Properties predicted by machine learning (not first-principles results).

With ML-DFT (r2SCAN), we obtain for the yttrium rhodium zinc antimonide Y<sub>3</sub>Rh<sub>9</sub>Zn<sub>3</sub>Sb<sub>2</sub> (Pmmn) a mean atomic volume of 16.7 Å^3/atom.
Calculations on cadmium tin diarsenide (I-42d) with ML-DFT (r2SCAN) yield a mean atomic volume of 28.3 Å^3/atom.
Calculations on Sr3YZr6Nb2Bi2As6 (I4mm) with ML-DFT (r2SCAN) yield a C<sub>abs</sub>/V of a small sphere in water (400–700 nm) of 13.8 μm²/μm³.
With ML-DFT (r2SCAN), we obtain for intermetallic Ba<sub>5</sub>RhAu<sub>2</sub> (Pbam) a resistivity × MFP along the best axis of 33.8 ×10⁻¹⁶ Ω m².
With ML-DFT (r2SCAN), we obtain for intermetallic V<sub>2</sub>CoPd (Cccm) a d ln μ/d ln V of the magnetic moment μ of 4.74.
Calculations on the gold rhodium tungsten oxide AuRhWO<sub>6</sub> (P-31c) with ML-DFT (r2SCAN) yield an elastic modulus c<sub>11</sub> of 278 GPa.
Calculations on Sn<sub>4</sub>NiCo<sub>4</sub>Ga<sub>3</sub>Y<sub>5</sub>Sr<sub>2</sub> (P-4m2) with ML-DFT (r2SCAN) yield an interband ε<sub>2</sub> at 1.25 eV of 23.3.
With ML-DFT (r2SCAN), we obtain for Hf<sub>3</sub>Ta<sub>5</sub>Ge<sub>3</sub>PdPt<sub>3</sub> (Pm) a cohesive energy of the solid of 6.84 eV per atom.